Machine-learning estimates for real and hypothetical materials (not calculations):

## P-3m1 SrMg2N2(10-11) on R-3m CsTmO2(10-14), fit 2
ML-r2SCAN+rVV10 with HSE06 band edges results
remark: 4f levels left out
valence offset (film less substrate): 1.99 eV

## cubic HfO2(110) on top of Bi2OS2(001)
ML-r2SCAN+rVV10 with HSE06 band edges results
valence offset (film less substrate): -1.50 eV

## BeSrPH [P3m1]
ML-r2SCAN+rVV10 results
shear modulus: 53 GPa

## 1L BiOBr in contact with Pd(100)
ML-r2SCAN+rVV10 with HSE06 band edges results
remark: this method failed a lab check
electron barrier: -0.23 eV